Neural-network predictions for possibly hypothetical materials:

[ML-r²SCAN] RhY–HfSiO4 interface (remark: a learned potential made the glass): unrelaxed interfacial separation energy per unit area = 2.16 J/m2
[ML-r2SCAN+rVV10] amorphous Al57Si31Y12 oxynitride with 41% N (remark: a learned potential made the glass): density = 3.34 g/cm3
[ML-r²SCAN] PbTi2Ni4Sb4 (I-42m), 300 K: phonon thermal conductivity of the isotopically pure crystal = 6.5 W/(m K)
[ML-r²SCAN] Y6C2O3P (C2/m): formation energy = -2.17 eV atom⁻¹
[ML-DFT-LDA] ThNb2Ge3N5 (Pm-3m): bulk modulus = 209 GPa
[an ML model of a dielectric-dependent hybrid + SOC] NaTa0.25Sb0.75O3/La0.5Bi0.5InO3 on GdScO3(001) (remark: this method failed a lab check): valence band offset Ev(NaTa0.25Sb0.75O3) − Ev(La0.5Bi0.5InO3) = -1.33 eV
[ML-r²SCAN] Ba3Ta2O8 (C2/c), (11-1) surface, from the bulk band edges: IP = 4.71 eV
[ML-HSE06 + SOC] Al0.25In0.75P/Ga0.3125Al0.6875Sb heterostructure, coherently strained to (001)-oriented GaAs (remark: this method failed a lab check): conduction band offset Ec(Al0.6875Ga0.3125Sb) − Ec(In0.75Al0.25P) = -0.15 eV
[ML-r2SCAN+rVV10] Im-3m Fe(100) on Aem2 Bi2TeO5(100) (remark: this method failed a lab check): W_sep = 1.73 J/m2
[ML-r²SCAN] V2Cd3CoPd3 (Cmcm), (101) face: workfunction = 4.30 eV
[ML-r²SCAN] Ge6MoWN8 (P2): estimated band-gap energy = 0.00 eV
[ML-r2SCAN+rVV10] melt-quenched amorphous ZrO2–MgO–La2O3 (50.3 mol% ZrO2, 38 mol% MgO, 11.7 mol% La2O3) (remark: a learned potential made the glass): Young's modulus = 118 GPa
[ML-r²SCAN] Zn3Bi–Al2O3 interface (remark: a learned potential made the glass; this method failed a lab check): effective work function = 3.95 eV
[ML-r²SCAN] a-SiO2/a-HfO2 interface with Po–Zr oxide interlayer (cation ratio 75:25) (remark: a learned potential made the glass; this method failed a lab check; the HfO2 is largely crystalline): gate threshold voltage shift = -0.782 V
[ML-r²SCAN] Pt3Au–HfO2 interface (remark: a learned potential made the glass): unrelaxed interfacial separation energy per unit area = 1.22 J/m2
[ML-r²SCAN] KSn2(PO4)3 (R-3c), (12-32) face: IP = 6.75 eV
[ML-r2SCAN+rVV10 with HSE06 band edges] cubic HfRu(110) on top of trigonal MgAl2C2(0001) (remark: this method failed a lab check): Schottky barrier height for electrons = 1.49 eV
[ML-r²SCAN] Ga5Al6 (P-3m1): bulk modulus = 74 GPa
[an ML model of a learned potential] melt-quenched amorphous TiO2–Ta2O5–Ga2O3 (85.1 mol% TiO2, 9.2 mol% Ta2O5, 5.7 mol% Ga2O3): density = 4.88 g/cm3
[ML-HSE] melt-quenched amorphous Sb7Se67S26 (at.%) (remark: a learned potential made the glass): estimated bandgap energy with band tails omitted = 2.17 eV
[ML-r2SCAN+rVV10 with HSE06 band edges] face-centered cubic Rh(100) on top of tetragonal AgAlSe2(101) (remark: this method failed a lab check): Schottky barrier height for electrons = 1.01 eV
[ML-G0W0 with spin-orbit coupling] Ra4Ti3O10 (Cmmm): estimated band-gap energy = 3.82 eV
[ML-r²SCAN] NbRu2Pd (P4/mmm): plasma frequency ωp = 6.11 eV
[ML-r²SCAN] Ti5Cr5Sb2C9 (P-6m2): estimated band-gap energy = 0.00 eV
[ML-r²SCAN] Sr3YIn4 (R-3m): bulk modulus = 36.4 GPa
[ML-HSE06 + SOC] Ga0.0625In0.9375As/CdSe0.8125S0.1875 heterostructure, coherently strained to (110)-oriented InP (remark: this method failed a lab check): conduction band offset Ec(CdS0.1875Se0.8125) − Ec(In0.9375Ga0.0625As) = 0.12 eV
[ML-HSE06 + SOC] Al0.75Ga0.25As0.5P0.5/AlAs0.875P0.125 on GaAs(110) (remark: this method failed a lab check): conduction band offset Ec(AlAs0.875P0.125) − Ec(Al0.75Ga0.25As0.5P0.5) = -0.03 eV
[ML-r²SCAN] melt-quenched amorphous SiO2–Al2O3–SrO (57 mol% SiO2, 21.2 mol% Al2O3, 21.8 mol% SrO) (remark: a learned potential made the glass): formation energy per atom = -3.10 eV atom⁻¹
[ML-r²SCAN] MgBr2·9H2O (C2/c), (511) face, from the bulk band edges: IP = 6.81 eV
[ML-r2SCAN+rVV10] Mg2Hg3Se5 (I-4m2), neutral mercury monovacancy, mercury chemical potential at its upper limit: formation energy = 2.09 eV
[ML-r2SCAN+rVV10 with HSE06 band edges] Pmmn RuB2(110) on Fm-3m PbS(100) (remark: this method failed a lab check): Schottky barrier height for electrons = -0.10 eV
[ML-r2SCAN with HSE06 band edges] BaSrYSbO6 (F-43m), interstitial O, in the growth that favours it most (remark: further charges may be stable): ΔHf (EF = E_VBM + Eg/2) = 2.10 eV